Predictions of a model fitted to DFT for materials that may not exist (not first-principles results):

FeGe deposited on CdZnTe2(001) | ML-r2SCAN with HSE06 band edges (remark: this method failed a lab check) | electron barrier 0.69 eV
AuZn on Si(111), with segregated Se | ML-r2SCAN with HSE06 band edges (remark: this method failed a lab check) | electron barrier 0.56 eV
ScSb on β-Ga2O3(100) | ML-r2SCAN with HSE06 band edges (remark: this method failed a lab check) | electron barrier 0.13 eV
MgAg deposited on 3C-SiC(001) | ML-r2SCAN with HSE06 band edges (remark: this method failed a lab check) | electron barrier 0.48 eV
TiRu deposited on Si(110), with interfacial Al | ML-r2SCAN with HSE06 band edges (remark: this method failed a lab check) | electron barrier 0.48 eV
ZrC deposited on AlGaN2(000-1) | ML-r2SCAN with HSE06 band edges (remark: this method failed a lab check) | electron barrier 1.11 eV
YZn deposited on 6H-SiC(000-1) | ML-r2SCAN with HSE06 band edges (remark: this method failed a lab check) | electron barrier 1.87 eV
ErH2 deposited on BAs(001) | ML-r2SCAN with HSE06 band edges (remark: this method failed a lab check; 4f levels left out) | electron barrier 1.10 eV
Sc5Si3 on Si(110), with segregated Pd | ML-r2SCAN with HSE06 band edges (remark: this method failed a lab check) | electron barrier 0.36 eV
NbPd3 deposited on InGaAs2(001) | ML-r2SCAN with HSE06 band edges (remark: this method failed a lab check) | electron barrier 0.00 eV
HfPt3 deposited on N-terminated diamond(110) | ML-r2SCAN with HSE06 band edges (remark: this method failed a lab check) | electron barrier 2.51 eV
CaSi on N-terminated diamond(110) | ML-r2SCAN with HSE06 band edges (remark: this method failed a lab check) | electron barrier 2.20 eV